Machine-learning estimates, not calculations

a film of cubic Mo3Ge(110) on orthorhombic ThS2(011) was studied in surrogate r²SCAN+rVV10 (remark: this method failed a lab check: work of separation), where its work of interfacial separation equals 2.37 J/m^2.
the Li(110)/TiSi(110) (FeB structure) interface was studied in surrogate r²SCAN+rVV10 (remark: this method has passed no lab check, and failed one on pairs that react), where its work of separation (WoS) equals 1.79 J/m^2.
Within surrogate r²SCAN+rVV10, a film of hexagonal WN(10-10) on cubic NaBr(100) (remark: this method failed a lab check: work of separation) is found to have a work of interfacial separation of 0.36 J/m^2.
a film of hexagonal Ru2B3(10-10) on hexagonal Zr(10-11) was studied in surrogate r²SCAN+rVV10, where its work of interfacial separation equals 5.19 J/m^2.
a film of hexagonal C(0001) on cubic BP(111)B was studied in surrogate r²SCAN+rVV10 (remark: this method failed a lab check: work of separation), where its work of interfacial separation equals 0.34 J/m^2.
Within surrogate r²SCAN+rVV10, a film of cubic BaNbO3(110) on orthorhombic Sc2S3(001) (remark: this method failed a lab check: work of separation) is found to have a work of interfacial separation of 1.25 J/m^2.
Within surrogate r²SCAN+rVV10, a film of fcc Pd(100) on fcc Pb(100) is found to have a work of interfacial separation of 2.87 J/m^2.
Within surrogate r²SCAN+rVV10, a film of ZrSi2-type HfGe2(010) on A15 Nb3Au(100) is found to have a work of interfacial separation of 3.95 J/m^2.
Pm-3m NbRh3(111) on R-3c Zr3O(0001) was studied in surrogate r²SCAN+rVV10, where its work of interfacial separation equals 5.04 J/m^2.
a film of α-Pt2Si(112) on cubic MnS(100) was studied in surrogate r²SCAN+rVV10 (remark: this method failed a lab check: work of separation), where its work of interfacial separation equals 1.18 J/m^2.
Within surrogate r²SCAN+rVV10, a film of AlB2-type ThNi2(0001) on monoclinic ScTaO4(010) (remark: this method failed a lab check: work of separation) is found to have a work of interfacial separation of 1.24 J/m^2.
Within surrogate r²SCAN+rVV10, a film of orthorhombic CaTi2O4(001) on rhombohedral GaBO3(10-11) (remark: this method failed a lab check: work of separation) is found to have a work of interfacial separation of 2.09 J/m^2.
Within surrogate r²SCAN+rVV10, a film of spinel Mg2GeO4(110) on monoclinic MgV2O6(001) is found to have a work of interfacial separation of 1.07 J/m^2.
a film of tetragonal Y2BiO2(001) on double perovskite Ca3WO6(010) was studied in surrogate r²SCAN+rVV10 (remark: this method failed a lab check: work of separation), where its work of interfacial separation equals 1.93 J/m^2.
Within surrogate r²SCAN+rVV10, I41/amd Sn(110) on I4/mmm Sr2TiO4(110) (remark: this method failed a lab check: work of separation) is found to have a work of interfacial separation of 0.63 J/m^2.
Within surrogate r²SCAN+rVV10, a film of cubic HoTl(111) on CsCl-type HoHg(110) is found to have a work of interfacial separation of 1.95 J/m^2.
Within surrogate r²SCAN+rVV10, a film of hexagonal CdSe(0001)B on trigonal SrMg2As2(0001) is found to have a work of interfacial separation of 0.93 J/m^2.
the Fe(110)/Al-terminated Ti2AlC(0001) (211 MAX structure) interface was studied in surrogate r²SCAN+rVV10 (remark: this method has passed no lab check, and failed one on pairs that react), where its work of separation (WoS) equals 3.87 J/m^2.
Within surrogate r²SCAN+rVV10, a film of fcc Ag(100) on columbite MgNb2O6(100) (remark: this method failed a lab check: work of separation) is found to have a work of interfacial separation of 0.78 J/m^2.
P4/mcc TaTe4(110) on I41md NbP(103) was studied in surrogate r²SCAN+rVV10, where its work of interfacial separation equals 0.68 J/m^2.
P63/mmc NiAs(10-11) on Cmcm TaB(010) was studied in surrogate r²SCAN+rVV10, where its work of interfacial separation equals 4.6 J/m^2.
a film of hcp Lu(0001) on bcc Na(111) was studied in surrogate r²SCAN+rVV10, where its work of interfacial separation equals 1.11 J/m^2.
Within surrogate r²SCAN+rVV10, Pnma PbBr2(001) on P-421m BaS3(101) is found to have a work of interfacial separation of 0.5 J/m^2.
P63/mmc Pm(0001) on I-42d CuInS2(101) was studied in surrogate r²SCAN+rVV10 (remark: this method failed a lab check: work of separation), where its work of interfacial separation equals 2.7 J/m^2.